Within an ML model of a learned potential, melt-quenched amorphous Si₀.₈₃Mg₀.₁₇O₁.₈₃ is found to have a density of 2.27 g/cm³. amorphous Si52Y34Ti14 oxynitride with 14% N was studied in an ML model of a learned potential, where its density equals 3.64 g/cm³. melt-quenched amorphous Ge₀.₂₂Si₀.₁₂Sb₀.₁₇Te₀.₃₅Se₀.₁₄ was studied in an ML model of a learned potential, where its density equals 4.92 g/cm³. Within an ML model of a learned potential, melt-quenched amorphous silicon yttrium titanium oxynitride (Y/(Si+Y+Ti) = 0.47, Ti/(Si+Y+Ti) = 0.05, N/(N+O) = 0.36) is found to have a density of 4.09 g/cm³. amorphous Al43Mg27Ta15Si15 oxide was studied in an ML model of a learned potential, where its density equals 3.86 g/cm³. Within an ML model of a learned potential, melt-quenched amorphous silicon lanthanum oxynitride (La/(Si+La) = 0.07, N/(N+O) = 0.36) is found to have a density of 2.91 g/cm³. amorphous Si67Sc33 oxynitride with 28% N was studied in an ML model of a learned potential, where its density equals 2.93 g/cm³. Within an ML model of a learned potential, amorphous Si50La44Mg6 oxide is found to have a density of 4.38 g/cm³. Within an ML model of a learned potential, amorphous Al75Ag13Si12 oxide is found to have a density of 3.06 g/cm³. melt-quenched amorphous silicon aluminum oxynitride (Al/(Si+Al) = 0.36, N/(N+O) = 0.17) was studied in an ML model of a learned potential, where its density equals 2.57 g/cm³. melt-quenched amorphous Si₀.₃₈Al₀.₃₃Ta₀.₂₅Ti₀.₀₄O₁.₉₆ was studied in an ML model of a learned potential, where its density equals 3.70 g/cm³. amorphous As58Y42 oxynitride with 23% N was studied in an ML model of a learned potential, where its density equals 4.70 g/cm³.